Task: estimate the ML-DFT (PBEsol) result for Bi6La4Zr (#63).
Answer: phonon-limited resistivity at 300 K 94 μΩ cm

Q: What does ML-r2SCAN meta-GGA give for C8IrSc15 (#156)?
A: The phonon-limited resistivity at 300 K is 85 μΩ cm.